{"formula": "Li(110) on Ga-ended Ti2GaC(0001) (211 MAX structure)", "xc": "ML-r2SCAN+rVV10", "remark": "this method failed a lab check", "interfacial work of separation [J/m²]": 2.1}
{"formula": "Ti(0001) on SrO-ended SrTiO3(001) (cubic perovskite structure)", "xc": "ML-r2SCAN+rVV10", "remark": "this method failed a lab check", "interfacial work of separation [J/m²]": 1.8}